Approximate values from a learned model for possibly hypothetical materials

Crystal & Symmetry & Functional & R(450 nm) [%] \\
\hline
Pt8ScBi2 & C2/m & ML-DFT (r2SCAN) & 57.7 \\